# ML estimates for known or invented materials (not simulated directly)

With ML-DFT (r2SCAN), we obtain for the Ca–Pt antisite pair in CaPtIn (P-62m, #189) (charge: 0) a formation energy of a pair of neighbouring anti-site defects of 2.52 eV. With an ML model of a dielectric-dependent hybrid + spin-orbit coupling, we obtain for lead zirconate/PbZrxTi1−xO3 (x = 0.5) on a (001) PbHfO3 substrate (remark: this method failed a lab check) a valence band offset ΔE_v (positive if lower in PbZr0.5Ti0.5O3) of 0.00 eV. Calculations on SrSc2(P2O7)2 (P-1, #2) with ML-DFT (r2SCAN) yield a static dielectric constant ε_0 of 9.1. Calculations on a-Ge32As35Te33 (at.%) with ML-r²SCAN+rVV10 (remark: a learned potential made the glass) yield a formation energy of 0.09 eV atom⁻¹. Calculations on Li4NpS4 (C2/m, #12) with ML-hybrid DFT (HSE06) yield an estimated E_g of 2.55 eV. With ML-DFT (r2SCAN), we obtain for the (101) surface of Rb2CaCl4 (Pbam) a surface energy of 0.21 J m⁻². Calculations on Mn2HfGe4O12 (P4/nbm) with ML-r²SCAN+U yield a m_e* of 0.39 mₑ. With ML-r²SCAN+rVV10, we obtain for Sr3SnSe4 (P4/mmm, #123) a bulk elastic modulus of 48.6 GPa. With ML-DFT (r2SCAN), we obtain for Zr2Mn3Zn4Si3 (I4/mmm, #139) a heat of formation of -0.38 eV atom⁻¹. Calculations on the (331) Ho4CoCd surface (F-43m, #216) with ML-DFT (r2SCAN) yield a work function φ of 3.27 eV. Calculations on a-Nb2O5–HfO2–Y2O3 (54.6 mol% Nb2O5, 31.9 mol% HfO2, 13.4 mol% Y2O3) with ML-r²SCAN with HSE06's shift (remark: a learned potential made the glass; this method failed a lab check) yield an estimated Tauc bandgap E_g of 4.30 eV. With ML-DFT (r2SCAN), we obtain for LiNbTeO5 (C2/c) a m_e* of 1.26 mₑ. With ML-r²SCAN+rVV10, we obtain for CsTmMgSe3 (Cmcm, #63) (remark: without LO-TO splitting) a maximum zone-center phonon frequency (no LO-TO splitting) of 324 cm⁻¹. With an ML model of a dielectric-dependent hybrid + spin-orbit coupling, we obtain for KTaO3/Ba0.5Ca0.5TiO3 on NdScO3(001) (remark: this method failed a lab check) a conduction band offset ΔE_c (positive if lower in KTaO3) of -0.14 eV. With ML-r²SCAN+rVV10, we obtain for the thallium(10-10)/hafnium diselenide monolayer contact a W_ad (unrelaxed) of 0.48 J m⁻². With ML-DFT (r2SCAN), we obtain for a dilute W solute in Ni (P63/mmc) a dissolution energy from the elemental solute of -0.06 eV. With ML-hybrid DFT (HSE06), we obtain for Ag7TaSe6 (P-1) an estimated E_g of 1.18 eV. With ML-DFT (r2SCAN), we obtain for CdGa2Se3 (C2/m, #12) an estimated E_g of 1.54 eV. Calculations on K3La(AsO4)2 (P21, #4) with ML-DFT (r2SCAN) yield a m_e* of 0.54 mₑ. Calculations on Ag5Al3 (P2/m) with ML-DFT (r2SCAN) yield an estimated E_g of 0.00 eV. With ML-r²SCAN+U, we obtain for the (010) CrHf(PO4)2 surface (P21/m, #11) a surface energy of 0.59 J m⁻². Calculations on Sr5Pt6 (P-6m2, #187) with ML-DFT (r2SCAN) yield a free-carrier plasma frequency of 2.72 eV. With ML-r²SCAN+rVV10, we obtain for Hg2CsRbCl4 (Cm, #8) an estimated E_g of 2.89 eV. Calculations on the (110) chalcopyrite copper aluminum ditelluride surface with ML-RPBE yield a DFT-RPBE adsorption energy E_ads of H of 0.55 eV.